Estimated by a model fitted to DFT

Pm-3m ScPt(110) on P63/mmc Zr(0001) | ML-r²SCAN+rVV10 | work of separation: 3.08 J/m²
VTc (100) deposited on RbErS₂ (101̄4) | ML-r²SCAN+rVV10 (remark: this method failed a lab check: work of separation) | work of separation: 1.54 J/m²
magnesium aluminate (111) deposited on strontium zinc oxide (001) | ML-r²SCAN+rVV10 | work of separation: 2.36 J/m²
Sr₄As₂O (001) deposited on ScAlN₂ (010) [wurtzite (10-10)] | ML-r²SCAN+rVV10 | work of separation: 1.87 J/m²